A fitted model's guesses for real and hypothetical materials (not first-principles results)

[ML-r²SCAN on a learned potential's paths] CaSn₂O₄ (space group I4₁/a), Ca vacancy diffusion, ion charge: 2, path: the easiest: migration barrier = 1.38 eV
[ML-HSE06 on a learned potential's paths] SnCe2O6 (space group C2/c), O migration by the vacancy mechanism, charge: -2, path: the easiest: migration barrier = 0.52 eV
[ML-r²SCAN on a learned potential's paths] La₂Ni₇ (space group P6₃/mmc), La vacancy diffusion, path: the easiest: migration barrier = 0.94 eV
[ML-r²SCAN on a learned potential's paths] GaN (space group F-43m), Ga migration by the vacancy mechanism, charge: 3, path: the easiest: migration barrier = 2.12 eV
[ML-r²SCAN+rVV10 on a learned potential's paths] Sr₄GeTe₂ (space group I4̄2d), interstitial Ge diffusion, ion charge: 2, path: the easiest: migration barrier = 0.71 eV
[ML-r²SCAN on a learned potential's paths] CrPd₅P (space group P4/mmm), interstitial Cr diffusion, path: the easiest: migration barrier = 1.14 eV
[ML-HSE06 on a learned potential's paths] Sr₂Zr₇O₁₆ (space group R3̄), O vacancy diffusion, ion charge: -2, path: the easiest: migration barrier = 0.90 eV
[ML-r²SCAN on a learned potential's paths] CaGe (space group Cmcm), Ge vacancy diffusion, path: the easiest: migration barrier = 0.75 eV
[ML-HSE06 on a learned potential's paths] Mg2Mn(SO4)2 (space group P21/c), Mg migration by the vacancy mechanism, charge: 2, path: the easiest: migration barrier = 1.87 eV
[ML-r²SCAN on a learned potential's paths] magnesium titanate (space group R3̄), O vacancy diffusion, ion charge: -2, path: the easiest: migration barrier = 0.92 eV
[ML-HSE06 on a learned potential's paths] ordered Mg₀.₅Cd₀.₅Te (space group R3m), interstitial Mg diffusion, ion charge: 2, path: the easiest: migration barrier = 0.69 eV
[ML-r²SCAN on a learned potential's paths] Ca₆Al₁₆BIr₄Rh₇ (space group Fm3̄m), interstitial Al diffusion, path: the easiest: migration barrier = 1.59 eV
[ML-r²SCAN on a learned potential's paths] Cu₄Zn₅ (space group I4/mmm), Cu vacancy diffusion, path: the easiest: migration barrier = 0.79 eV
[ML-HSE06 on a learned potential's paths] silver metaborate (space group R3̄m), Ag vacancy diffusion, ion charge: 1, path: the easiest: migration barrier = 0.31 eV
[ML-r²SCAN on a learned potential's paths] CuMgO2 (space group R-3m), Cu migration by the vacancy mechanism, charge: 1, path: the easiest: migration barrier = 0.99 eV
[ML-r²SCAN on a learned potential's paths] YAg₅Te₄ (space group Immm), Ag vacancy diffusion, ion charge: 2, path: the easiest: migration barrier = 0.27 eV
[ML-r²SCAN on a learned potential's paths] TiGe (space group Fm3̄m), Ge vacancy diffusion, path: the easiest: migration barrier = 0.87 eV
[ML-r²SCAN on a learned potential's paths] Ca₃RhN₃ (space group Cmcm), N vacancy diffusion, path: the easiest: migration barrier = 1.55 eV
[ML-r²SCAN on a learned potential's paths] Co₂AlB₂ (space group I4₁/amd), Co vacancy diffusion, path: the easiest: migration barrier = 2.30 eV
[ML-r²SCAN on a learned potential's paths] Rb₅Hf₂F₁₃ (space group C2/m), Hf vacancy diffusion, ion charge: 2, path: the easiest: migration barrier = 2.23 eV
[ML-HSE06 on a learned potential's paths] ordered Ba₀.₅Sr₀.₅TiO₃ (space group I4mm), O vacancy diffusion, ion charge: -2, path: the easiest: migration barrier = 0.42 eV
[ML-r²SCAN on a learned potential's paths] LaPtO₃ (space group P2₁/m), interstitial O diffusion, path: the easiest: migration barrier = 1.05 eV
[ML-HSE06 on a learned potential's paths] SrLu₂S₄ (space group Cmcm), S vacancy diffusion, ion charge: -2, path: the easiest: migration barrier = 1.33 eV
[ML-HSE06 on a learned potential's paths] Sr2PuO4 (space group Pbam), Pu migration by the vacancy mechanism, charge: 2, path: the easiest: migration barrier = 2.58 eV